{"formula": "TiSnBO3N", "sg": "P3", "xc": "ML-HSE06", "estimated band gap [eV]": 2.4}